# ML estimates for possibly hypothetical materials

non-crystalline HfOxNy (N/(N+O) = 0.16) by ML-r2SCAN+rVV10 (remark: a learned potential made the glass) → mean bond distance 2.118 Å
amorphous Ge43Ga30Zn27 oxide by ML-r2SCAN+rVV10 (remark: a learned potential made the glass) → mean bond distance 1.875 Å
non-crystalline Al23B62H10N5 (mass density 2.339 g cm⁻³) by ML-r2SCAN+rVV10 (remark: a learned potential made the glass) → mean bond distance 1.887 Å
non-crystalline Y2O3-Ga2O3-HfO2-Al2O3 (22.6 mol% Y2O3, 22.6 mol% Ga2O3 and 16.1 mol% Al2O3, balance HfO2) by ML-r2SCAN+rVV10 (remark: a learned potential made the glass) → mean bond distance 2.073 Å
amorphous Sr36Sn31Al21In12 oxide by ML-r2SCAN+rVV10 (remark: a learned potential made the glass) → mean bond distance 2.233 Å
non-crystalline TiO2-GeO2-CaO (17 mol% GeO2 and 14 mol% CaO, balance TiO2) by ML-r2SCAN+rVV10 (remark: a learned potential made the glass) → mean bond distance 1.999 Å
non-crystalline Mg0.84Nb0.16O1.24 by ML-r2SCAN+rVV10 (remark: a learned potential made the glass) → mean bond distance 2.032 Å
amorphous In55Sb24Si14Al7 oxide by ML-r2SCAN+rVV10 (remark: a learned potential made the glass) → mean bond distance 2.042 Å
non-crystalline SnO2-Ga2O3-ZnO-BaO (16 mol% ZnO, 14.3 mol% Ga2O3 and 8 mol% BaO, balance SnO2) by ML-r2SCAN+rVV10 (remark: a learned potential made the glass) → mean bond distance 2.096 Å
non-crystalline Mg0.67Si0.33OxNy (N/(N+O) = 0.43) by ML-r2SCAN+rVV10 (remark: a learned potential made the glass) → mean bond distance 1.965 Å
a-Co0.9Ta0.1 (mass density 2.317 g cm⁻³) by ML-r2SCAN+rVV10 (remark: a learned potential made the glass) → mean bond distance 2.375 Å
non-crystalline As9Ge35Se56 by ML-r2SCAN+rVV10 (remark: a learned potential made the glass) → mean bond distance 2.415 Å
non-crystalline Si0.69Ti0.31O2 by ML-r2SCAN+rVV10 (remark: a learned potential made the glass) → mean bond distance 1.692 Å
non-crystalline PbO-Bi2O3-TeO2 (13.4 mol% TeO2 and 11.7 mol% Bi2O3, balance PbO) by ML-r2SCAN+rVV10 (remark: a learned potential made the glass) → mean bond distance 2.280 Å
a-Mo82Ni18 by ML-r²SCAN (remark: a learned potential made the glass) → mean bond distance 2.810 Å
amorphous Si67Y15Ge13B5 oxide by ML-r2SCAN+rVV10 (remark: a learned potential made the glass) → mean bond distance 1.769 Å
non-crystalline As48Pb8Te44 by ML-r2SCAN+rVV10 (remark: a learned potential made the glass) → mean bond distance 2.684 Å
non-crystalline Nb2O5-doped TiO2 (20.5 mol% Nb2O5) by ML-r2SCAN+rVV10 (remark: a learned potential made the glass) → mean bond distance 1.948 Å
amorphous Ge60Te40 by ML-r2SCAN+rVV10 (remark: a learned potential made the glass) → mean bond distance 2.633 Å
a-Ge4Sb35Y61 by ML-r2SCAN+rVV10 (remark: a learned potential made the glass) → mean bond distance 3.108 Å
non-crystalline B2O3-Nb2O5 (36 mol% Nb2O5, balance B2O3) by ML-r2SCAN+rVV10 (remark: a learned potential made the glass) → mean bond distance 1.679 Å
amorphous Al44N56 at 2.782 g/cm³ by ML-r2SCAN+rVV10 (remark: a learned potential made the glass) → mean bond distance 1.765 Å
non-crystalline Si0.49B0.4Al0.11OxNy (N/(N+O) = 0.16) by ML-r2SCAN+rVV10 (remark: a learned potential made the glass) → mean bond distance 1.569 Å
non-crystalline SnO2-ZnO-ZrO2-In2O3 (30.9 mol% ZnO, 23.2 mol% ZrO2 and 10.5 mol% In2O3, balance SnO2) by ML-r2SCAN+rVV10 (remark: a learned potential made the glass) → mean bond distance 2.086 Å
amorphous Zr64Si24La9Hf3 oxide by ML-r2SCAN+rVV10 (remark: a learned potential made the glass) → mean bond distance 2.095 Å
a-Hf85W7Zn8 by ML-r²SCAN (remark: a learned potential made the glass) → mean bond distance 3.096 Å
amorphous Hf51Ti34Zr8Al7 oxide by ML-r2SCAN+rVV10 (remark: a learned potential made the glass) → mean bond distance 2.042 Å
non-crystalline K13S30Zn57 by ML-r2SCAN+rVV10 (remark: a learned potential made the glass) → mean bond distance 2.609 Å
non-crystalline H39Zr61 (mass density 1.830 g cm⁻³) by ML-r2SCAN+rVV10 (remark: a learned potential made the glass) → mean bond distance 2.570 Å
non-crystalline SiO2-B2O3-P2O5 (13.2 mol% B2O3 and 12.6 mol% P2O5, balance SiO2) by ML-r2SCAN+rVV10 (remark: a learned potential made the glass) → mean bond distance 1.560 Å
non-crystalline Se26Si53Te21 by ML-r2SCAN+rVV10 (remark: a learned potential made the glass) → mean bond distance 2.394 Å
amorphous Al52N44Fe4 at 2.603 g/cm³ by ML-r2SCAN+rVV10 (remark: a learned potential made the glass) → mean bond distance 1.850 Å